Machine-learning estimates, not calculations

According to ML-estimated HSE06, the (Hf_O + O_i) complex in polar orthorhombic HfO2 [Pca2_1, orthorhombic] (remark: shallow levels aren't counted) has a charge-state transition level (2-/0) referenced to the VBM of 4.29 eV.
At the ML-estimated HSE06 level, the (F_i + O_i) complex in low quartz (SiO2) (remark: shallow levels aren't counted) shows a charge-state transition level (3-/1-) referenced to the VBM of 5.3 eV.
At the surrogate HSE06 level, the (Te_N + Y_Ga) complex in wurtzite GaN (remark: shallow levels aren't counted) shows a charge-state transition level (1+/2+) referenced to the VBM of 0.37 eV.
According to ML-estimated HSE06, the (Co_i + O_i) complex in sapphire (Al2O3) (remark: shallow levels aren't counted) has a charge-state transition level (2-/1-) referenced to the VBM of 7.47 eV.
At the estimated HSE06 level, the (P_Si + Pt_C) complex in 4H-SiC [P6_3mc, hexagonal] (remark: shallow levels aren't counted) shows a charge-state transition level (1+/2+) referenced to the VBM of 0.81 eV.
At the estimated HSE06 level, Ag on Si's site next to interstitial N in diamond cubic Si [Fd-3m] (remark: shallow levels aren't counted) shows a charge-state transition level (0/1+) referenced to the VBM of 0.21 eV.
According to surrogate HSE06, the (C_O + F_i) complex in beta-Ga2O3 [C2/m, monoclinic] (remark: shallow levels aren't counted) has a charge-state transition level (1+/3+) referenced to the VBM of 2.48 eV.